Estimated by a model fitted to DFT

When Ti₆O (0001) [P-31c] on MgTe (10-10) [P6₃mc] is calculated with ML-estimated r²SCAN+rVV10 (remark: this method failed a lab check: work of separation), the work of separation is 1.6 J/m². We ran ML-estimated r²SCAN+rVV10 on Gd₂BiO₂ (001) [I4/mmm] on TiGa₃ (101) [I4/mmm] and found that its work of separation is 2.3 J/m². When Fm-3m PtSn2(110) on Pm-3m MgAu(110) is calculated with ML-estimated r²SCAN+rVV10, the work of separation is 1.7 J/m². When LaMg₂ (100) [Fd-3m] on AgGaSe₂ (101) [I-42d] is calculated with ML-estimated r²SCAN+rVV10 (remark: this method failed a lab check: work of separation), the work of separation is 2.2 J/m². We ran ML-estimated r²SCAN+rVV10 on Ti₃SiC₂ (10-12) [P6₃/mmc] on V (100) [Im-3m] and found that its work of separation is 4.6 J/m². We ran ML-estimated r²SCAN+rVV10 on Mo₅Si₃ (110) [I4/mcm] on MoS₂ (0001) [P6₃/mmc] (remark: this method failed a lab check: work of separation) and found that its work of separation is 1 J/m². We ran ML-estimated r²SCAN+rVV10 on P63/mmc Zr3Al3C5(0001) on P4/mmm MnPt(110) and found that its work of separation is 3 J/m². We ran ML-estimated r²SCAN+rVV10 on ScS (100) [Fm-3m] on Cu (110) [Fm-3m] and found that its work of separation is 2 J/m².